# Approximate values from a learned model for real and hypothetical materials (not calculations)

Sr2MoH6 (Fm-3m) was studied in ML-r²SCAN, where its E_form equals -0.43 eV/atom.
Mg2Ga3 (P4/mmm) was studied in ML-r²SCAN, where its E_form equals -0.06 eV/atom.
Within ML-r²SCAN, PdRhFeNb (Cmmm) is found to have an E_form of -0.32 eV/atom.
Within ML-r2SCAN+rVV10, URbSe2Cl (Fdd2) is found to have an E_form of -1.77 eV/atom.